# Predictions of a model fitted to DFT for real and hypothetical materials

| Compound | Space group | Functional | Estimated band gap [eV] |
|---|---|---|---|
| K3Np2ThS6 | C2/m | ML-HSE06 hybrid DFT | 0.00 |
| LiLa2FeO2S2 | P-1 | ML-HSE06 hybrid DFT | 2.01 |
| Sr₄Ge₃O₁₀ | Pbca | ML-HSE06 hybrid DFT | 5.15 |
| C₂H₂RbNGa₄ | P2₁ | ML-HSE06 hybrid DFT | 2.61 |
| Mg₃MoN₄ | P1̄ | ML-HSE06 hybrid DFT | 2.70 |
| CaMnAl₂O₆ | C2/c | ML-HSE06 hybrid DFT | 3.73 |
| MgGa₂S₄ | R3̄m | ML-HSE06 hybrid DFT | 2.24 |
| CrV₃Se₈ | R3̄m | ML-HSE06 hybrid DFT | 0.00 |
| Ge₂CdSe₂I₂ | R3̄m | ML-G0W0 with spin-orbit coupling | 1.50 |
| RhVF₅ | Immm | ML-HSE06 hybrid DFT | 1.58 |
| Cs₂PbGe | I4₁cd | ML-HSE06 hybrid DFT | 1.20 |
| HgAl₂Cl₈ | C2/c | ML-HSE06 hybrid DFT | 4.07 |
| CsBe₂MoF₈ | R3̄ | ML-HSE06 hybrid DFT | 4.84 |
| Hf₂SiN₄ | Fddd | ML-HSE06 hybrid DFT | 1.98 |
| LiLa₂AsO₆ | P2₁/c | ML-HSE06 hybrid DFT | 5.78 |
| HfAl₂Ga₂S₈ | P2₁ | ML-DD-RSH-CAM with spin-orbit coupling | 3.19 |
| Sn3P6S13 | C2/m | ML-GW (G₀W₀@r2SCAN) | 2.94 |
| BiCo2GaO5 | Aem2 | ML-HSE06 hybrid DFT | 2.52 |
| Ba₃Fe₃As₆Ir₃Pd₂ | Pmmn | ML-HSE06 hybrid DFT | 0.00 |
| Fe2SBr2 | Cmc21 | an ML model of an optimally tuned hybrid with spin-orbit coupling | 2.87 |
| Hg5Ga2Se8 | P-4 | ML-HSE06 hybrid DFT | 0.89 |
| La₆WO₁₂ | R3̄ | ML-GW (G₀W₀@r2SCAN) | 5.10 |
| Lu₂CuBi₄Au₃Se₄ | Amm2 | ML-HSE06 hybrid DFT | 0.00 |
| Th₃Ni₃Bi₄ | I4̄3d | ML-HSE06 hybrid DFT | 0.81 |